## TiZr₂Hg(112) slab in P4/nmm
ML-DFT (r2SCAN) results
ΔE_H* (r2SCAN): -1.18 eV

## Sc₂Ta₄Fe₄CoRu(001) slab in P1
ML-DFT (r2SCAN) results
WF: 3.74 eV

## Nb(110) on Mo2C(111) (ζ-Fe2N structure)
ML-r2SCAN+rVV10 results
remark: this method failed a lab check
work of separation W_sep: 4.32 J m-2

## ordered Hg₀.₂₅Zn₀.₇₅Te in Pmn2₁, lithium at the mercury position (LiHg)
ML-DD-RSH-CAM results
remark: further charges may be stable
(0/-) level relative to the valence band maximum: 0.02 eV

## amorphous Si82B9Y6Al3 oxide
ML-r2SCAN with HSE06's shift results
remark: a learned potential made the glass; this method failed a lab check
predicted band gap energy by the Tauc method: 7.04 eV

## 1L-GaSe supported on PtTe₂
ML-r2SCAN+rVV10 results
Wad (unrelaxed): 0.24 J m-2

## CeNiIn in P6̄2m
ML-DFT (r2SCAN) results
remark: without LO-TO splitting
highest-frequency Γ mode without LO–TO splitting: 175 1/cm

## 1L-arsenene supported on Ru(101̄1)
ML-r2SCAN+rVV10 results
Wad (unrelaxed): 2.89 J m-2